Estimated by a model fitted to DFT

| formula | symmetry | system | theory | result |
|---|---|---|---|---|
| LiTaO3 | R3c | Si migration by the interstitial mechanism, rhombohedral, charge 0 | ML-HSE06 | migration barrier 1.01 eV |
| SiC | - | Ti_Si-V_Si pair with charge +1, 3C | estimated r2SCAN | migration barrier 5.48 eV |
| Ta | - | Mg(Ta) diffusing via V(Ta), bcc | ML-r2SCAN | migration barrier 0.83 eV |
| α-quartz SiO2 | - | Ga atom at an interstitial site in charge state 0 | ML-estimated r2SCAN | long-range migration barrier 0.53 eV |
| TiO2 | P42/mnm | Mo on interstitial sites with charge +6, rutile | estimated r2SCAN | energy barrier for diffusion (excluding formation) 1.24 eV |
| GaN | P63mc | Ag migration by the interstitial mechanism, wurtzite, charge +1 | ML-HSE06 | long-range migration barrier 0.81 eV |
| ZnS | - | Pt in interstitial configuration in charge state 0, zinc-blende | ML-estimated r2SCAN | hopping barrier for long-range diffusion 0.79 eV |
| monoclinic ZrO2 | - | diffusing Zn interstitials in the +2 charge state | ML-predicted r2SCAN | diffusion barrier 2.22 eV |
| AlAs | F-43m | interstitial Zr diffusion, zinc-blende, charge +4 | ML-predicted r2SCAN | migration barrier 2.15 eV |
| CaF2 | - | interstitially diffusing Si with charge +4, fluorite-type | ML-estimated r2SCAN | rate-limiting migration barrier 2.37 eV |
| ZnTe | - | diffusing Zr interstitials with charge +4, zinc-blende | estimated r2SCAN | kinetic barrier to long-range diffusion 1.61 eV |
| rock-salt ZrN | - | Zr-site Te with an adjacent Zr vacancy | surrogate r2SCAN | migration barrier 3.89 eV |
| MgO | - | Pt interstitial with charge 0, rock-salt | estimated r2SCAN | migration barrier 0.87 eV |
| SnO2 | P42/mnm | migration of interstitial Sc, rutile, charge +1 | ML-predicted HSE06 | diffusion barrier 0.95 eV |
| SnO | - | Cr interstitial [+3], tetragonal | surrogate r2SCAN | long-range migration barrier 1.01 eV |
| Ag | - | Cu_Ag–V_Ag complex, fcc | surrogate r2SCAN | migration barrier 0.59 eV |
| GeO2 | P42/mnm | vacancy-mediated molybdenum diffusion, rutile, on Ge's site, paired with a vacancy of Ge, charge -2 | surrogate r2SCAN | kinetic barrier to long-range diffusion 3.41 eV |
| zinc-blende GaAs | - | Cu interstitial carrying total charge 0 | surrogate r2SCAN | activation energy for migration 0.29 eV |
| SiGe, ordered as zinc blende (the real alloy is random) | - | mobile interstitial Ru in charge state +1 | ML-estimated r2SCAN | diffusion barrier 0.95 eV |
| Si | - | Zn_Si-V_Si pair carrying total charge -1, diamond-cubic | ML-r2SCAN | rate-limiting migration barrier 1.26 eV |
| C | - | interstitial Mo atom, q = +2, diamond-cubic | ML-estimated r2SCAN | long-range migration barrier 3.13 eV |
| monoclinic HfO2 | - | Y_Hf bound to a nearest-neighbour Hf vacancy in charge state -5 | ML-r2SCAN | migration energy 2.66 eV |
| fcc Ni | - | Ni-site K with an adjacent Ni vacancy | ML-estimated r2SCAN | migration enthalpy 1.75 eV |
| Ti | - | vacancy-mediated Fe_Ti (V_Ti partner), hcp | surrogate r2SCAN | long-range migration barrier 0.76 eV |